Estimated by a model fitted to DFT

The Cl_Si–Fe_i complex in diamond cubic silicon in Fd-3m was studied in ML-estimated hybrid DFT (HSE06) (remark: shallow levels aren't counted), where its (+1/0) donor level above the valence band equals 0.84 eV. The La_Ga–Mo_Ga complex in monoclinic gallium oxide was studied in surrogate hybrid DFT (HSE06) (remark: shallow levels aren't counted), where its (+2/+1) double donor level above the valence band equals 2.04 eV. Si on Zn's site next to interstitial Cr in wurtzite ZnO in P63mc was studied in ML-estimated hybrid DFT (HSE06) (remark: shallow levels aren't counted), where its (+4/+3) transition level above the valence band equals 0.73 eV. Within estimated hybrid DFT (HSE06), the Si_Zr–Ta_Hf complex in monoclinic HZO in Pc (ordered mixed crystal) (remark: shallow levels aren't counted) is found to have a (-2/-3) triple acceptor level above the valence band of 5.27 eV. The Sn_Si–K_i complex in low quartz (silica) was studied in ML-predicted hybrid DFT (HSE06) (remark: shallow levels aren't counted), where its (+1/-1) transition level above the valence band equals 4.98 eV. Within ML-estimated hybrid DFT (HSE06), P on N's site next to Si on N's site in beta-Si3N4 in P63/m (remark: shallow levels aren't counted) is found to have a (+2/+1) double donor level above the valence band of 0.68 eV. The Na_Ga–Li_i complex in zinc-blende gallium arsenide was studied in surrogate hybrid DFT (HSE06) (remark: shallow levels aren't counted), where its (0/-1) acceptor level above the valence band equals 0.04 eV. The S_O–W_Al complex in α-alumina in R-3c was studied in surrogate hybrid DFT (HSE06) (remark: shallow levels aren't counted), where its (+3/+2) triple donor level above the valence band equals 2.52 eV. Within ML-predicted hybrid DFT (HSE06), the Mo_Be–Cl_i complex in wurtzite beryllium oxide (remark: shallow levels aren't counted) is found to have a (-3/-5) transition level above the valence band of 9.19 eV. C on W's site next to Mo on W's site in 2H-WS2 in P63/mmc was studied in ML-predicted hybrid DFT (HSE06) (remark: shallow levels aren't counted), where its (-1/-2) double acceptor level above the valence band equals 1.11 eV. Within estimated hybrid DFT (HSE06), the P_O–H_i complex in ferroelectric orthorhombic hafnium oxide (remark: shallow levels aren't counted) is found to have a (0/-2) transition level above the valence band of 4.4 eV. Within ML-estimated hybrid DFT (HSE06), interstitial F next to interstitial N in 4H-SiC in P63mc (remark: shallow levels aren't counted) is found to have a (-1/-2) double acceptor level above the valence band of 2.37 eV. Within surrogate hybrid DFT (HSE06), Hf on Sn's site next to Na on Sn's site in rutile SnO2 in P42/mnm (remark: shallow levels aren't counted) is found to have a (+2/+1) double donor level above the valence band of 0.1 eV. Ta on Ca's site next to a vacancy of F in CaF2 in Fm-3m was studied in surrogate hybrid DFT (HSE06) (remark: shallow levels aren't counted), where its (+3/+2) triple donor level above the valence band equals 4.59 eV. Within surrogate hybrid DFT (HSE06), the Sc_Ge–Si_Ge complex in α-quartz germanium dioxide in P3_121 (remark: shallow levels aren't counted) is found to have a (0/-1) acceptor level above the valence band of 1.78 eV. Within ML-predicted hybrid DFT (HSE06), the Va_Ga–N_i complex in wurtzite gallium nitride (remark: shallow levels aren't counted) is found to have a (+1/0) donor level above the valence band of 1.08 eV. The H_i–N_i complex in rutile (titanium dioxide) was studied in ML-predicted hybrid DFT (HSE06) (remark: shallow levels aren't counted), where its (+5/+4) transition level above the valence band equals 0.34 eV. Within ML-predicted hybrid DFT (HSE06), Zn on Zr's site next to interstitial F in monoclinic ZrO2 in P21/c (remark: shallow levels aren't counted) is found to have a (0/-1) acceptor level above the valence band of 1.05 eV. The Cd_Ga–Na_In complex in CuAu-I ordered InGaAs2 (ordered mixed crystal) was studied in ML-hybrid DFT (HSE06) (remark: shallow levels aren't counted), where its (-1/-2) double acceptor level above the valence band equals 0.32 eV. W on In's site next to interstitial Li in bixbyite In2O3 in Ia-3 was studied in ML-predicted hybrid DFT (HSE06) (remark: shallow levels aren't counted), where its (+4/+3) transition level above the valence band equals 2.3 eV. Within ML-hybrid DFT (HSE06), the Mg_Si–Li_i complex in zircon (ZrSiO4) (remark: shallow levels aren't counted) is found to have a (+1/-1) transition level above the valence band of 1.16 eV. The P_Ge–Pd_Ge complex in diamond-cubic germanium in Fd-3m was studied in ML-predicted hybrid DFT (HSE06) (remark: shallow levels aren't counted), where its (+1/0) donor level above the valence band equals 0.2 eV. O on N's site next to Sn on Al's site in wurtzite AlN in P63mc was studied in ML-estimated hybrid DFT (HSE06) (remark: shallow levels aren't counted), where its (+2/0) transition level above the valence band equals 3.08 eV.